Machine-learning estimates for possibly hypothetical materials

[ML-r2SCAN+rVV10] amorphous Sb4Se96 (remark: a learned potential made the glass): Young's modulus E = 11.9 GPa
[ML-r2SCAN+rVV10] amorphous 69.7HfO2-14.3Al2O3-16SiO2 (mol%) (remark: a learned potential made the glass): volumetric mass density = 7.19 g/cc
[ML-r2SCAN] CF3FrO (space group P21/c): formation energy from the elements = -2.19 eV atom⁻¹
[ML-r2SCAN with hybrid band edges, after melting in r2SCAN] amorphous Sc2O3 on Ge (remark: this method failed a lab check): conduction band offset (CBO, Sc2O3 relative to Ge) = 2.59 eV
[ML-r2SCAN] FNa2O2Y (space group P-3m1): effective mass of holes = 3.3 m₀
[ML-RPBE] CuCo2Te4 (space group Fd-3m), (110) surface: RPBE adsorption energy of H = 0.09 eV
[an ML model of a dielectric-dependent hybrid + spin-orbit coupling] KTa0.25Sb0.75O3/Ca0.5Pb0.5Sn0.25Ti0.75O3 heterojunction, strained to PrScO3 (001) (remark: this method failed a lab check): conduction band discontinuity ΔEc (positive if higher in Ca0.5Pb0.5Sn0.25Ti0.75O3) = 1.25 eV
[an ML model of a learned potential] amorphous Si45Sc30La25 oxynitride with 27% N: volumetric mass density = 4.16 g/cc
[an ML model of a dielectric-dependent hybrid + spin-orbit coupling] Na0.5Ag0.5NbO3/Ba0.5Pb0.5TiO3 heterojunction, strained to LaInO3 (001) (remark: this method failed a lab check): valence band discontinuity ΔEv (positive if higher in Na0.5Ag0.5NbO3) = -0.14 eV
[ML-r2SCAN with HSE06 band edges] ZnS (110) with a Ti3Cu4 overlayer (remark: this method failed a lab check): n-type Schottky barrier = 1.07 eV
[ML-r2SCAN] ruthenium (Ru) (space group P63/mmc), single hafnium impurity atom: dissolution energy from the elemental solute = -0.52 eV
[ML-r2SCAN+rVV10 with HSE06 band edges] tetragonal GeO2 (100) grown on α-BiTaO4 (010): valence band discontinuity ΔEv (positive if higher in GeO2) = -2.95 eV
[ML-r2SCAN+U+rVV10] Br4Cu3K3O14 (130) (space group Imm2): E_surf = 0.39 J m⁻²
[ML-r2SCAN+rVV10] tin monoselenide (SnSe) (space group P4/nmm): average linear thermal expansion coefficient at 300 K = 17.7 ppm/°C
[ML-r2SCAN] Y3TmS2 (space group P-3m1), (01-12) surface: Ead of S using r²SCAN = -3.88 eV
[ML-HSE06] cadmium sulphide (CdS) (space group P63mc), (10-10) facet, from the bulk band edges: IP = 6.76 eV
[ML-r2SCAN, quasi-harmonic to first order] BiKSr (space group P-62m): mean linear thermal expansion coefficient at 300 K from r2SCAN = 21.6 ppm/°C
[ML-r2SCAN with HSE06 band edges] O6Sc2Zn3 (space group R-3c), Vac_O (remark: further charges may be stable): acceptor ionization energy (0/−) = 4.25 eV
[ML-r2SCAN with HSE06 band edges] ZrMo2 on InAs(001) (remark: this method failed a lab check): n-type Schottky barrier = -0.42 eV
[ML-r2SCAN+rVV10 with HSE06 band edges] Pb(001) on TiO2(110) (rutile structure): n-type Schottky barrier = 0.52 eV
[ML-r2SCAN] tristrontium tungstate (Sr3WO6) (space group P21/c): elastic shear modulus = 53 GPa
[ML-r2SCAN+rVV10] Al2PSb (110) (space group I-42d): E_surf = 0.92 J m⁻²
[an ML model of a learned potential] amorphous Si28Ga20S43Se9: volumetric mass density = 2.79 g/cc
[ML-r2SCAN] CN4Sr4 (space group Pnma): bulk modulus K = 56 GPa
[ML-r2SCAN] ScCu2Ga on diamond(110): areal energy density of the interface = 3.42 J m⁻²
[ML-r2SCAN] As4CsSr4Y (space group P63/mmc): predicted bandgap energy = 0.71 eV
[ML-HSE06] Cs2S3Si (space group C2/m): predicted bandgap energy = 4.00 eV
[ML-r2SCAN] amorphous SiO2/HfO2 with an oxide layer of 75% Be and 25% Ba (remark: a learned potential made the glass; this method failed a lab check; the HfO2 is largely crystalline): ΔVth = -0.417 V
[ML-r2SCAN] KNaS3Ti (150) (space group Cmcm), from the bulk band edges: IP = 5.24 eV
[ML-r2SCAN+U] Na2WF6 (space group P42/mnm): effective mass of holes = 18.9 m₀
[an ML model of the study of a defect (r2SCAN+rVV10, against HSE06's band edges)] NaGaBr4 (space group Pnma), interstitial H (remark: further charges may be stable): ΔHf of the defect at EF = E_VBM + Eg/2 in its most favorable growth limit = 1.87 eV
[ML-r2SCAN+U] F16Fe24O32PbSi7 (space group Cm): elastic shear modulus = 38.7 GPa